* ZnInP (R-3m), (10-11) surface: ML-RPBE hydrogen adsorption energy calculated with the RPBE functional 0.34 eV
* TiZr2Zn (101) (Pmmn): ML-r2SCAN r²SCAN adsorption energy of Cl -2.96 eV
* Cr2RuRh (Pmmn): ML-r2SCAN ω_p 3.27 eV
* Co7Ge3 (C2/m): ML-r2SCAN electrical resistivity at 300 K 24.2 micro-ohm cm
* CrB (111) on AlInP2 (100) [zincblende (110)]: ML-r2SCAN+rVV10 (remark: this method failed a lab check) interfacial work of separation 1.89 J/m^2
* Sc4IrAl3 (Pmmm), Al vacancy migration, path: the easiest: ML-r2SCAN on a learned potential's paths activation barrier for hopping 1.19 eV
* strontium sulfide (P3m1), vanadium atom occupying a Sr lattice site: ML-r2SCAN with HSE06 band edges (remark: further charges may be stable) ε(+1/0) − E_v 1.97 eV
* a-SiAsTeSe (atomic ratio Si:As:Te:Se = 9:15:63:13): ML-r2SCAN+D3 (remark: a learned potential made the glass) ΔE_f 0.04 eV/atom
* ZnAl2GeSb4 (110) (I-42m), from the bulk band edges: ML-HSE06 ionization energy 4.96 eV
* Mg5Nb2P2Pd5 (F-43m): ML-r2SCAN Drude plasma frequency calculated with r2SCAN 1.94 eV
* CuRhO2 (01-12) on PtP2 (100): ML-r2SCAN+rVV10 with HSE06 band edges valence band step from PtP2 to CuRhO2 -0.41 eV
* MnTi2N2 (P4/nmm), (111) surface: ML-r2SCAN surface energy σ 1.73 J/m^2
* MgHg2Te3 (Cmc2_1): ML-r2SCAN+rVV10 predicted electronic band gap 0.73 eV
* Zn (0001)/monolayer ZrS3: ML-r2SCAN+rVV10 rigid work of separation 0.42 J/m^2
* a-Ga–Al–Ta–O–N (20.6 at.% Ga, 12.4 at.% Al, 5.8 at.% Ta, 55 at.% O and 6.1 at.% N): ML-r2SCAN (remark: a learned potential made the glass) ΔE_f -2.47 eV/atom
* PaVSiO6 (10-11) (P312), from the bulk band edges: ML-r2SCAN ionization energy 5.35 eV
* Gd2LuSeI7 (P3m1), Se-site vacancy: ML-DD-RSH-CAM (remark: further charges may be stable) ε(+1/0) − E_v 2.58 eV
* Tl2SrHfS4 (P2_12_12): ML-HSE06, on the structure from r2SCAN+rVV10 ion-clamped dielectric constant from the HSE06 hybrid functional 6.30
* Os (0001) coating on rock salt-structured LiCl (001): ML-r2SCAN+rVV10 with HSE06 band edges electron barrier height 4.29 eV
* In3Sn5 (Cmcm), Sn vacancy migration, path: the easiest: ML-r2SCAN on a learned potential's paths activation barrier for hopping 0.25 eV
* a-Si–Sr–O–N (34.5 at.% Si, 6.6 at.% Sr, 25.9 at.% O and 33 at.% N): ML-r2SCAN (remark: a learned potential made the glass) dielectric constant κ (static) 8.3
* In0.0625Al0.3125Ga0.625Sb/Ga0.625Al0.375As heterojunction grown on GaSb(001): ML-HSE06+SOC (remark: this method failed a lab check) valence band step from Al0.375Ga0.625As to In0.0625Al0.3125Ga0.625Sb 0.34 eV
* ReTe2H12 (001) (P-1): ML-r2SCAN+rVV10 ionization energy 5.18 eV
* LiSO3Cl (C2/m), Li migration by the vacancy mechanism, charge: 2, path: the easiest: ML-HSE06 on a learned potential's paths activation barrier for hopping 0.47 eV
* Tc3Ta on top of a-Al2O3: ML-r2SCAN (remark: a learned potential made the glass) unrelaxed work of adhesion 2.38 J/m^2
* Zn5Co4 (109) (I4/mmm): ML-r2SCAN vacuum work function 4.65 eV
* NiHfO3 (Cmc2_1): ML-HSE06, on the structure from r2SCAN electronic contribution to the dielectric constant 4.34
* Y6Si2SbSe3 (C2/m): ML-r2SCAN+rVV10 bulk elastic modulus 74 GPa
* AuGaTe2 (310) (I-42m): ML-r2SCAN+rVV10 ionization energy 5.43 eV
* Mg3HgO4 (Cmmm): ML-HSE06 predicted electronic band gap 1.96 eV
* Sc5VIn6 (001) (C2/m): ML-r2SCAN vacuum work function 3.90 eV
* TaMnSi2 (110) (Immm): ML-r2SCAN vacuum work function 4.76 eV